The numbers that follow are not calculations or measurements: all are machine-learned estimates of what the specified method would give. Some random noise has been added.

Surrogate r2SCAN predicts the segregation energy (energy change on moving the dopant from inside the semiconductor to its most stable interface site) for the P_Si substitutional defect at the junction of TiB (relaxed from COD 9008946) and Si(110) (remark: an idealized interface) to be -1.07 eV.
The defect-defect binding energy that surrogate HSE06 assigns to the Li_Ga substitutional defect next to Na at an interstitial site in GaP (F-43m) (remark: all defects neutral) is 2.3 eV.
Applied to B on the Si sublattice at the interface of Si(111) with an overlayer of YB2 (remark: an idealized interface), surrogate r2SCAN gives the interfacial dopant segregation energy as about -0.7 eV.
According to surrogate r2SCAN, the interfacial segregation energy for S occupying one Ge site at the interface that Ge(001) forms with IrO2 (remark: an idealized interface) equals -3.26 eV.
Turning to the Al(001)-on-C40-type TaSi2(11-21) interface carrying 8.7e14 atoms/cm² of P (remark: not checked against measurements), the surrogate r2SCAN separation energy per unit area (after relaxation, impurity kept on the side that minimizes the energy) amounts to 1.11 J/m2.
For the association energy (energy released on pairing, with all species neutral) of interstitial Li and the Na_i defect side by side in SrTiO3 (I4/mcm), surrogate HSE06 yields about 0.7 eV.
Density functional theory with surrogate r2SCAN puts the relaxed work of separation (impurity left on the energetically preferred surface) for Cu(001) on baddeleyite-type ZrO2(-111) with O at a coverage of 0.36 ML trapped beneath the film (remark: not checked against measurements) at 0.5 J/m².
With exchange and correlation described by surrogate r2SCAN, the relaxed work of adhesion for FeB-type HfSi(111) covered first with B at a coverage of 0.27 ML and then with TiN(001) (remark: not checked against measurements) is about 2.0 J/m².
The predicted work of separation (relaxed, with the impurity staying on whichever surface gives the lower energy) for an interface holding N at a dose of 1.4e15 cm^-2 between Mo(110) and Ni2Si(100) (Co2Si structure) (remark: not checked against measurements), using surrogate r2SCAN, is about 1.2 J/m2.
The entry for Ba substituting for Ge in the first coordination shell of Cr on the Ge sublattice in germanium records the surrogate HSE06 neutral-pair binding energy (positive when the pair is more stable than its separate neutral parts) as 1.5 eV.
As for a complex of interstitial Zn and one Ru atom in an interstitial position at nearest-neighbour separation in 4H-SiC (remark: all defects neutral), the defect-pair binding energy with surrogate HSE06 comes out at 1.04 eV.
Using surrogate r2SCAN+rVV10, we find that the relaxed separation work (lower of the values for leaving the impurity on the film or on the substrate) for NiAl(110)/VSi2(11-21) (C40 structure) with B at a coverage of 1/4 ML between film and substrate (remark: this method has passed no lab check, and failed one on pairs that react) is 2.9 J/m².
Surrogate HSE06 predicts the neutral-pair binding energy (positive when the pair is more stable than its separate neutral parts) for the nearest-neighbour pair of an interstitial H atom and substitutional Mg on the Zn site in zinc-blende ZnS to be 1.1 eV.
